Learned estimates of DFT results for known or invented materials (not calculations):

## ZnMgTe₂ (No. 31), vacant zinc site, optimal growth conditions for forming the defect
ML-r2SCAN+rVV10 with HSE06 band edges results
remark: further charges may be stable
midgap formation energy: 0.68 eV

## SrRuO₅(010) (No. 2)
ML-PBEsol results
surface energy γ: 0.27 J m-2

## Nd₃Te₄ (No. 139)
ML-r2SCAN, quasi-harmonic to first order results
r2SCAN-calculated average linear thermal expansivity at T = 300 K: 10.4 ×10⁻⁶ K⁻¹

## Al4C2SeS (I-4), Ho on Al's site
ML-HSE06 results
remark: further charges may be stable; 4f levels left out
charge-state transition level (+/0) referenced to the VBM: 0.63 eV

## YAgGe2S6 (Pm-3n), Ag vacancy
ML-r2SCAN+rVV10 with HSE06 band edges results
remark: further charges may be stable
charge-state transition level (0/−) referenced to the VBM: 0.38 eV

## Ba₃MoN₄(110) (No. 15), from the bulk band edges
ML-HSE06 results
valence band maximum below the vacuum level: 3.32 eV

## Pd(001) on ZnF2(100) (rutile structure)
ML-r2SCAN+rVV10 results
remark: this method failed a lab check
W_sep: 0.66 J m-2

## Zr₂FeMg₃(213̄1) (No. 166)
ML-r2SCAN results
E_vac − EF: 3.61 eV